Estimates only: a machine-learned model predicted what each named method would give, and no value below is a calculation or measurement. Some random noise has been added.

Q: What is the ML-predicted r2SCAN best-site segregation energy for one vanadium atom in an interstitial position at the plane of contact between Ti (hcp) and Si(110) (remark: an idealized interface)? A: -3.1 eV.
For an interstitial Cr atom at the buried interface of HfIr3-covered SiGe(110) (remark: an idealized interface), ML-predicted r2SCAN gives the energy of segregation (dopant at the optimal interface site minus dopant in the semiconductor) as -1.2 eV.
The ML-predicted r2SCAN dopant segregation energy (positive if the dopant prefers the semiconductor interior to every interface site) for W at an interstitial site at the Si(111) face beneath a layer of Ir (fcc) (remark: an idealized interface) is -2.0 eV.
In ML-predicted r2SCAN, the solute segregation energy (energy with the dopant at its preferred interface site less that with it in the semiconductor) associated with the S_Ge substitutional defect at the interface of Hf2Ga3 on Ge(111) (remark: an idealized interface) is -3.3 eV.
If you need the dopant segregation energy (best interface site relative to the semiconductor interior, negative if the interface is preferred) for In substituting for Si at the plane of contact between V and SiGe(001) (remark: an idealized interface), ML-predicted r2SCAN gives -1.16 eV.
